Estimates for ideal, clean interfaces

| Crystal | Functional | Remark | Work of separation W_sep [J/m2] |
|---|---|---|---|
| F-43m ZnTe(110) on C2/m BiS2(10-1) | ML-r2SCAN+rVV10 | - | 0.35 |
| P4/mmm TlAlF4(001) grown on P42/nmc HfO2(001) | ML-r2SCAN+rVV10 | - | 0.39 |
| Fm-3m ScAs(100) grown on Im-3m Li(100) | ML-r2SCAN+rVV10 | - | 1.12 |
| Ibam V6Si5(011) grown on R-3m Ge4As2Te7(0001) | ML-r2SCAN+rVV10 | this method failed a lab check: work of separation | 1.35 |
| I4/mmm Pt2Si(100) grown on P63/mmc V2GaC(0001) | ML-r2SCAN+rVV10 | - | 4.67 |
| La(111) on Si3N4(10−10) (α-silicon nitride structure) | ML-r2SCAN+rVV10 | this method failed its lab check | 3.4 |
| Pnma PbBi2S4(001) on Cmc21 Sr2Nb2O7(010) | ML-r2SCAN+rVV10 | - | 0.33 |
| Pm-3m HfRu(110) grown on I41md NbAs(001) | ML-r2SCAN+rVV10 | - | 4.26 |
| I4/mcm TiSb2(110) grown on P63/mmc Zr2N2S(0001) | ML-r2SCAN+rVV10 | this method failed a lab check: work of separation | 0.96 |
| Be(0001) in contact with AlF3(01−12) | ML-r2SCAN+rVV10 | this method failed a lab check: a work of adhesion's change between two substrates | 0.36 |
| P-421c Pd4Se(100) grown on P-31c Ti6O(0001) | ML-r2SCAN+rVV10 | - | 5.34 |
| Fm-3m NaCl(100) grown on Fm-3m Li2S(110) | ML-r2SCAN+rVV10 | - | 0.49 |